Rough figures, taken from calculations and perturbed at random

BeO in P63mc, In migration by the interstitial mechanism, wurtzite, charge +3 by approximate r²SCAN (remark: In r2SCAN a form with the displaced host atom further from the guest, or the host further rearranged, lies up to 0.2 eV below the lowest compact form) -> migration barrier (within the (0 0 1) plane) 2.5 eV
rhombohedral yttrium oxyfluoride, diffusion of the Sn_Y-Vac_Y complex, doubly negative by approximate HSE06 -> migration barrier (within the (0 0 1) plane) 2.74 eV
wurtzite gallium nitride, O_i diffusion, net charge 0 by approximate HSE06 -> migration barrier (within the (0 0 1) plane) 2.18 eV
rock-salt magnesium oxide, diffusion of the Ni_Mg-Vac_Mg complex, doubly negative, unpaired electrons: 2 by approximate r²SCAN -> migration barrier (in all three dimensions) 2.17 eV
4H-silicon carbide, Cl_i diffusion, singly positive by approximate r²SCAN -> migration barrier (within the (0 0 1) plane) 2.36 eV
TiO2 in P42/mnm, N migration by the vacancy mechanism, rutile, on O's site, paired with a vacancy of O, charge +1 by approximate HSE06 (remark: The test that the top is a first-order saddle didn't settle) -> migration barrier (in all three dimensions) 1.44 eV
diamond-cubic carbon, Cl_i diffusion, singly positive by approximate r²SCAN -> migration barrier (in all three dimensions) 0.84 eV